Please note that all values here are machine-learned estimates of the indicated method's results, not actual calculations or measurements. Some random noise has been added.

ML-DFT-r2SCAN puts the interfacial segregation energy for phosphorus substituting for Si at the interface that Si(111) forms with Ir2Si (remark: an idealized interface) at -0.8 eV.
If you need the segregation energy (dopant energy at the best interface site minus that inside the semiconductor) for the Rh2Ge/Si(001) heterointerface hosting antimony occupying one Si site (remark: an idealized interface), ML-DFT-r2SCAN gives -1.26 eV.
The short answer is that the ML-DFT-r2SCAN interfacial segregation energy (energy at the preferred interface site, taking the semiconductor interior as zero) for the Ni_i defect at an interface site in the ZrB12/Si(110) stack (remark: an idealized interface) is -1.59 eV.
Within ML-DFT-r2SCAN, the segregation energy (dopant energy at the best interface site minus that inside the semiconductor) for the molybdenum interstitial where YZn meets Si(110) (remark: an idealized interface) comes to about -2.36 eV.
What does ML-DFT-r2SCAN give for the interfacial segregation energy (energy at the preferred interface site, taking the semiconductor interior as zero) of substitutional phosphorus on the Si site placed at the ScRh3-on-Si(110) interface (remark: an idealized interface)? about -1.0 eV.
ML-DFT-r2SCAN predicts the best-site segregation energy for a single vanadium interstitial at the interface of Ag3Sn (relaxed from COD 9011118) on Si(001) (remark: an idealized interface) to be -1.4 eV.
The ML-DFT-r2SCAN number for the segregation energy per atom (most stable interface position minus a position inside the semiconductor) of the Zn_Si substitutional defect sitting between the Ir2Si film and the Si(111) surface (remark: an idealized interface) is -0.94 eV.
As for one sulfur atom in place of a host Ge atom at the interface of Ge(001) with an overlayer of Y5Si3 (remark: an idealized interface), the segregation energy (best interface site versus semiconductor bulk, negative values favour pile-up) with ML-DFT-r2SCAN comes out at -4.26 eV.
For the segregation energy (final minus initial energy as the dopant leaves the semiconductor interior for the best interface site) for magnesium at a site normally held by Si sitting between the a-Ho2Si2O7 film and the Si(001) surface (remark: an idealized interface; a learned potential made the glass), the ML-DFT-r2SCAN value is -1.4 eV.
Property: segregation energy (best interface site versus semiconductor bulk, negative values favour pile-up); system: one oxygen atom in an interstitial position at the interface that SiGe(001) forms with a-Al0.6Hf0.4O1.7 (remark: an idealized interface; a learned potential made the glass); ML-DFT-r2SCAN value: 0.3 eV.
In ML-DFT-r2SCAN, the dopant segregation energy (best interface site relative to the semiconductor interior, negative if the interface is preferred) associated with a single manganese interstitial in the interfacial region of Sb/Si(110) (remark: an idealized interface) is -0.3 eV.
With exchange and correlation described by ML-DFT-r2SCAN, the dopant segregation energy (positive if the dopant prefers the semiconductor interior to every interface site) for a substitutional phosphorus atom at the interface that Si(001) forms with ScNi2Ga (relaxed from COD 1523490) (remark: an idealized interface) is -1.03 eV.
For a system consisting of nitrogen at a site normally held by Si at the junction of V (bcc) and Si(110) (remark: an idealized interface), the ML-DFT-r2SCAN dopant segregation energy is -3.2 eV.
For reference, the ML-DFT-r2SCAN interfacial segregation energy (energy at the preferred interface site, taking the semiconductor interior as zero) for the Ta2Co/Si(001) heterointerface hosting carbon substituting for Si (remark: an idealized interface) is about -0.2 eV.
The ML-DFT-r2SCAN number for the segregation energy per atom (most stable interface position minus a position inside the semiconductor) of an extra silver atom between lattice sites placed at the Nb (bcc)-on-Si(110) interface (remark: an idealized interface) is -1.64 eV.
The bulk-to-interface segregation energy obtained with ML-DFT-r2SCAN for magnesium at a site normally held by Si where Gd3Si5 meets SiGe(110) (remark: an idealized interface) is -2.08 eV.
The ML-DFT-r2SCAN result for the dopant segregation energy (best interface site relative to the semiconductor interior, negative if the interface is preferred) of the Mo/Ge(001) interface with magnesium occupying one Ge site (remark: an idealized interface) is -1.67 eV.
ML-DFT-r2SCAN predicts the segregation energy (energy change on moving the dopant from inside the semiconductor to its most stable interface site) for the scandium interstitial at an interface site in the W5Si3/Si(111) stack (remark: an idealized interface) to be -2.3 eV.
